Estimates for ideal, clean interfaces

ML-r2SCAN+rVV10 predicts that Pmmn CuTe(001) on Fd-3m LaRu2(100) has an interfacial work of separation of 1.55 J/m².
ML-r2SCAN+rVV10 predicts that Pm-3m ZrRu(110) on Fm-3m ScSb(100) has an interfacial work of separation of 2.35 J/m².
ML-r2SCAN+rVV10 predicts that V3Ge(100)/NiB(010) has an interfacial work of separation of 4.07 J/m².
ML-r2SCAN+rVV10 gives YMg(100)/MoC(11-20) an interfacial work of separation of 3.27 J/m².
ML-r2SCAN+rVV10 predicts that BaTe(100)/monoclinic BiVO4(010) has an interfacial work of separation of 0.95 J/m².
ML-r2SCAN+rVV10 predicts that SnF3(100)/NaBr(110) has an interfacial work of separation of 0.47 J/m².
ML-r2SCAN+rVV10 predicts that YH2(111)/In(101) has an interfacial work of separation of 1.28 J/m².
ML-r2SCAN+rVV10 predicts that VB(010)/GaP(100) (remark: this method failed a lab check: work of separation) has an interfacial work of separation of 3.57 J/m².
ML-r2SCAN+rVV10 gives P63/mcm Nb5N6(10-10) on P63/m Nb3Se4(10-10) an interfacial work of separation of 2 J/m².
ML-r2SCAN+rVV10 gives Zr3Ge(100)/Sr3Ti2O7(001) (remark: this method failed a lab check: work of separation) an interfacial work of separation of 2.1 J/m².
ML-r2SCAN+rVV10 predicts that Pd4S(100)/trigonal GeO2(10-10) (remark: this method failed a lab check: work of separation) has an interfacial work of separation of 2.53 J/m².
ML-r2SCAN+rVV10 predicts that V3B4(001)/ZrSi2(021) has an interfacial work of separation of 4.1 J/m².